Values estimated by a neural network for materials that may not exist (not calculations).

Mn4Ga3Fe2Ni3 (P-62m) / ML-r²SCAN / R(450 nm) 49.2 %
rhombohedral Ba8Y3Si6Ge2 (R3m) / ML-r²SCAN / R(450 nm) 42.8 %
tetragonal YPt3Sb4 (P4/mmm) / ML-r²SCAN / R(450 nm) 51.0 %
monoclinic ordered BaZn3Ga0.5Al0.5 (C2/m) / ML-r²SCAN / R(450 nm) 59.3 %
tetragonal Mg5Ru4 (I4/mmm) / ML-r²SCAN / R(450 nm) 58.6 %
tetragonal Mg4CuZn (I422) / ML-r²SCAN / R(450 nm) 82.9 %
hexagonal Rh2SbTe (P-6m2) / ML-r²SCAN / R(450 nm) 42.3 %
NbPt6Ga5 (Immm) / ML-r²SCAN / R(450 nm) 53.3 %
tetragonal La5MgS8 (I-4) / ML-r²SCAN / R(450 nm) 24.8 %
tetragonal ScMg2Ga3 (P4/mmm) / ML-r²SCAN / R(450 nm) 65.4 %
monoclinic SrPd2Sn3 (C2/m) / ML-r²SCAN / R(450 nm) 53.1 %
trigonal BaLaPd2P2 (P-3m1) / ML-r²SCAN / R(450 nm) 32.6 %
orthorhombic TaGe (Immm) / ML-r²SCAN / R(450 nm) 47.3 %
tetragonal CaSc4Ni5 (P4/mmm) / ML-r²SCAN / R(450 nm) 36.5 %
tetragonal Ag2HgSnTe4 (I-42m) / ML-r2SCAN+rVV10 / R(450 nm) 30.9 %
hexagonal Hf2PbN (P63/mmc) / ML-r²SCAN / R(450 nm) 53.4 %